Learned estimates of DFT results for possibly hypothetical materials (not simulated directly).

| formula | symmetry | functional | predicted bandgap energy [eV] |
|---|---|---|---|
| Cs4MnAs2S8 | P2/c | ML-HSE06 | 2.95 |
| Cd15In2Ti15As32 | P-4, No. 81 | ML-HSE06 | 1.04 |
| ordered K0.75Na0.25CaAsSe4 | C2, No. 5 | ML-HSE06 | 2.08 |
| Y3Cu2SnF15 | Immm, No. 71 | ML-HSE06 | 2.45 |